# Surrogate-model predictions for possibly hypothetical materials (not first-principles results)

According to ML-r2SCAN, Tl2In5Ga5Sn8 in R-3m has a resistivity times mean free path of 16 ×10⁻¹⁶ Ω m².
According to ML-r2SCAN, HoSc6 in Fm-3m has a lowest plasmon of 10 eV.
At the ML-r2SCAN+U level, MgYMo2O8 in I-4 shows an electron mass (in the ab plane) of 4 m_e.
At the ML-r2SCAN level, Sr3TcAu in C2/m shows a sunlight absorbed by an opaque piece of 45 %.
According to ML-r2SCAN, BaAlBO4 in R3 (temp. 300 K) has a median speed (heat carriers) of 2.7 km/s.
According to ML-r2SCAN, Nb2Ta4C5 in C2/m has a volume of 12 Å³ per atom.
According to ML-r2SCAN, Tm4IrN3 in Cmcm (remark: 4f moments left out) has a magnetisation of 0.02 T.
At the ML-r2SCAN level, Ba7In9NiAg6 in P-6 shows a reflectance (633 nm) of 57 %.
According to ML-r2SCAN, K3BaIn6Ga2Cu10 in Fmmm has an absorption of a small sphere in water (700 to 1350 nm) of 4.9 μm²/μm³.
According to ML-r2SCAN, Mn5Co4Sn in R-3m has a size of the spin polarisation at Fermi level of 57 %.
According to ML-r2SCAN, Na3Gd3HgBi2 in Pmmn has a mean field temperature of 97 K.
At the ML-r2SCAN+U level, LiCo2F6 in P-1 shows a vibrational free energy (100 K) of 51 meV/atom.